Task: estimate the ML-r2SCAN, quasi-harmonic to first order result for monoclinic Ti$_2$P$_2$O$_7$ [C2/m, No. 12].
Answer: average linear CTE at 300 K (r2SCAN) 3.8 ppm/K

Task: estimate the ML-r2SCAN result for α-tantalum oxyphosphate.
Answer: average linear thermal expansion coefficient at 300 K 7.4 ppm/K

Q: What does ML-r2SCAN+rVV10, quasi-harmonic to first order give for monoclinic HfONH [C2/m, No. 12]?
A: The average linear CTE at 300 K (r2SCAN) is 5.8 ppm/K.

Q: What does ML-r2SCAN, quasi-harmonic to first order give for orthorhombic barium orthovanadate (Ba$_3$V$_2$O$_8$) [Cmce, No. 64]?
A: The average linear CTE at 300 K (r2SCAN) is 14.0 ppm/K.

Task: estimate the ML-r2SCAN, quasi-harmonic to first order result for orthorhombic MgZn$_{22}$Cu$_{15}$Ag$_2$ [Pmma, No. 51].
Answer: average linear CTE at 300 K (r2SCAN) 19.0 ppm/K

Task: estimate the ML-r2SCAN, quasi-harmonic to first order result for La6Ta2TiC2N7 [P63mc].
Answer: average linear CTE at 300 K (r2SCAN) 7.2 ppm/K

Q: What does ML-r2SCAN, quasi-harmonic to first order give for tetragonal Ta$_5$V$_{15}$Ga$_3$Si$_9$Ge$_3$B [I$\bar{4}$, No. 82]?
A: The average linear CTE at 300 K (r2SCAN) is 7.2 ppm/K.

Q: What does ML-r2SCAN give for Li2Mg15Au19 [P63/mcm]?
A: The average linear thermal expansion coefficient at 300 K is 17.8 ppm/K.

Task: estimate the ML-r2SCAN result for tetragonal ditantalum nitride (Ta$_2$N) [I4$_1$/amd, No. 141].
Answer: average linear thermal expansion coefficient at 300 K 4.9 ppm/K

Q: What does ML-r2SCAN give for orthorhombic scandium arsenide (ScAs) [Cmcm, No. 63]?
A: The average linear thermal expansion coefficient at 300 K is 11.3 ppm/K.

Task: estimate the ML-r2SCAN, quasi-harmonic to first order result for Nb3N2 [C2/c].
Answer: average linear CTE at 300 K (r2SCAN) 5.2 ppm/K

Q: What does ML-r2SCAN, quasi-harmonic to first order give for monoclinic GeNiO$_3$ [Pm, No. 6]?
A: The average linear CTE at 300 K (r2SCAN) is 7.0 ppm/K.

Q: What does ML-r2SCAN, quasi-harmonic to first order give for monoclinic HfSn$_3$O$_8$ [P2/c, No. 13]?
A: The average linear CTE at 300 K (r2SCAN) is 3.4 ppm/K.

Q: What does ML-r2SCAN, quasi-harmonic to first order give for monoclinic ordered CsGa$_{0.5}$Al$_{0.5}$Se$_{1.5}$S$_{0.5}$ [C2/c, No. 15]?
A: The average linear CTE at 300 K (r2SCAN) is 27.4 ppm/K.

Task: estimate the ML-r2SCAN, quasi-harmonic to first order result for Fe4NiGa2 [R-3m].
Answer: average linear CTE at 300 K (r2SCAN) 14.6 ppm/K

Task: estimate the ML-r2SCAN, quasi-harmonic to first order result for monoclinic MgPd$_3$Sn$_2$ [C2/m, No. 12].
Answer: average linear CTE at 300 K (r2SCAN) 15.5 ppm/K

Q: What does ML-r2SCAN, quasi-harmonic to first order give for tetragonal Zn$_2$Fe$_3$Ta$_4$ [I4/mmm, No. 139]?
A: The average linear CTE at 300 K (r2SCAN) is 8.1 ppm/K.

Q: What does ML-r2SCAN, quasi-harmonic to first order give for orthorhombic TiPd$_2$ [Immm, No. 71]?
A: The average linear CTE at 300 K (r2SCAN) is 11.6 ppm/K.

Q: What does ML-r2SCAN give for orthorhombic Be$_2$SiON$_2$ [Cmc2$_1$, No. 36]?
A: The average linear thermal expansion coefficient at 300 K is 4.0 ppm/K.

Q: What does ML-r2SCAN, quasi-harmonic to first order give for tetragonal VNi$_4$Pt$_3$ [I4/mmm, No. 139]?
A: The average linear CTE at 300 K (r2SCAN) is 10.4 ppm/K.

Task: estimate the ML-r2SCAN result for monoclinic gallium tantalate (GaTaO$_4$) [P2/c, No. 13].
Answer: average linear thermal expansion coefficient at 300 K 5.2 ppm/K

Task: estimate the ML-r2SCAN result for rhombohedral AgSi [R$\bar{3}$m, No. 166].
Answer: average linear thermal expansion coefficient at 300 K 15.8 ppm/K

Q: What does ML-r2SCAN, quasi-harmonic to first order give for orthorhombic LaIn$_2$Ni$_9$I$_3$O$_{24}$ [Immm, No. 71]?
A: The average linear CTE at 300 K (r2SCAN) is 7.7 ppm/K.

Task: estimate the ML-r2SCAN, quasi-harmonic to first order result for Sc2Ni17 [R-3m].
Answer: average linear CTE at 300 K (r2SCAN) 11.1 ppm/K